Machine-learning estimates for possibly hypothetical materials:

- orthorhombic Al2Mo2O9 (Pcc2): ML-r2SCAN electronic part of the relative permittivity at the r²SCAN level 3.6
- triclinic C14H18O12P2Zn(021) surface (P-1), from the bulk band edges: ML-HSE06 E_vac − E_VBM 7.0 eV
- BiSbS3 (P2/m): ML-r²SCAN and r²SCAN+rVV10 optical dielectric constant 12
- monoclinic KAu31S16 (Pc): ML-DD-RSH-CAM with spin-orbit coupling predicted band gap 2.3 eV
- triclinic Cu7Ag8Sn8Ge(11-1) surface (P1): ML-RPBE Ead of N using RPBE 1.3 eV
- cubic Na2KPCl6 (Fm-3m): ML-HSE06 predicted band gap 4.2 eV
- monoclinic Zr7Mn5SnMo8O40 (Cc): ML-r²SCAN+U predicted band gap 1.2 eV
- rhodium(111)/ruthenium monosilicide (110): ML-r²SCAN+rVV10 (remark: this method failed a lab check) work of separation W_sep 4.7 J/m²